These notes report only estimates from a machine-learned model of what the named methods would give, not calculations or measurements. Some random noise has been added.

The ML-HSE06 result for the incremental interstitial binding energy of one Ta atom in an interstitial position added to a monovacancy with one Al substituted in its first shell in Si (Fd-3m) (remark: all defects neutral) is 2.4 eV.
Within ML-HSE06, the pair binding energy for the Sr-on-Si substitution paired with Ag substituting for Ge at nearest-neighbour distance in SiGe (remark: all defects neutral) comes to 2.0 eV.
We consider the complex formed when the Cr interstitial joins the Bi2V cluster in germanium, for which the ML-HSE06 interstitial detachment energy (cost of moving the added interstitial far from the cluster, all species neutral) is 1.3 eV.
As for the Al_Ge substitutional defect and La substituting for Ge side by side in SiGe, ordered as zinc blende (the real alloy is random), the complex binding energy (sum of the two neutral formation energies minus that of the neutral pair) with ML-HSE06 comes out at 0.8 eV.
In ML-HSE06, the pair stabilization energy (energy saved by combining two neutral defects into a neutral complex) associated with silicon with an extra F atom between lattice sites sitting right next to the Ru interstitial is 0.5 eV.
Within ML-HSE06, the binding energy (energy released when two neutral defects form a neutral pair) for a single Fe atom replacing Si adjacent to the Ta interstitial in SiGe, ordered as zinc blende (the real alloy is random) comes to about 2.2 eV.
For a system consisting of interstitial Nb adjacent to Ba on the Ge sublattice in SiGe, ordered as zinc blende (the real alloy is random), the ML-HSE06 complex binding energy (sum of the two neutral formation energies minus that of the neutral pair) is 2.14 eV.
For the binding energy (separated minus paired, all defects neutral) of the 1NN complex of one In atom in place of a host Si atom with substitutional La on the Si site in SiGe, ordered as zinc blende (the real alloy is random), ML-HSE06 yields about 0.65 eV.
